Machine-learning estimates for possibly hypothetical materials (not simulated directly)

[ML-r2SCAN and HSE06] Gd2Be2TiO7 (No. 113): strongest infrared line = 690 cm-1
[ML-r2SCAN+rVV10] Ca6Tl6InSnBi4 (No. 8): resistivity times mean free path along worst axis = 71 ×10⁻¹⁶ Ω m²
[ML-r2SCAN] Y6TeS12 (No. 148): cohesive energy = 5.11 eV/atom
[ML-r2SCAN] La6Ir3Cu (No. 11): largest spin moment within a sphere = 0.11 μB
[ML-r2SCAN] Zr3Ge2P (No. 71): mean interband ε2 from 800 to 2500 nm = 17.3
[ML-r2SCAN+rVV10] Hf3NbTe6S (No. 12): reflectance (650 nm) = 42.1 %
[ML-r2SCAN] Hf3ZrTi8P4 (No. 164): hydrostatic bulk modulus = 140 GPa
[ML-r2SCAN] MgNi6Ga5 (Cmmm): states at Fermi level = 0.454 per eV per atom
[ML-r2SCAN] TiBGeSi (No. 63): interband ε2 (1 eV) = 25.5
[ML-r2SCAN+U] GaV(PO4)2F2 (No. 2), at 300 K: four phonon percent of heat carrying phonons scattering = 10.9
[ML-r2SCAN] Cs4MnO5 (I4): volume = 23.6 Å³ per atom
[ML-r2SCAN+rVV10] Bi2O3(11-1)/Ag2O3(010): interface dipole = -1.22 eV